Estimates, from a fitted model

For each compound: ML-estimated static dielectric constant ε_s; ML-estimated highest zone-centre phonon frequency [cm⁻¹]; ML-estimated formation enthalpy [eV/atom]; ML-estimated Debye temperature [K]
GaGd3S3O3 is 17.5 549 -2.81 331
cubic Ce0.54Sm0.46O1.9 (Fm-3m, cubic) is 22.8 526 -3.79 437
S2O is 4.64 864 -0.54 192
Te3P2O8 is 11.1 1012 -1.62 287
Sr2HoNb0.88V0.12Tb0.018O6.036 is 28.3 805 -3.40 449
InCaF5 is 6.9 561 -3.36 333
ScDyS3 is 21.0 360 -2.27 323
Ti0.7Al0.3O2 is 23.8 843 -3.27 754
Pb3Ca2SrO9 is 20.3 621 -1.97 369
PdTb2SrO5 is 20.1 682 -3.03 393
Ag3Cd2Cs3Cl10 is 8.2 275 -1.47 156
SrCuSe2 is 13.7 207 -1.18 225
Ba2YNbCe0.016O5.851S0.181 is 44.6 817 -3.40 447
Br2.76NCl0.24 is 5.1 830 0.14 121
InLiC is 16.4 499 0.09 480
Zr2Nd2S2O5 is 21.7 617 -3.43 421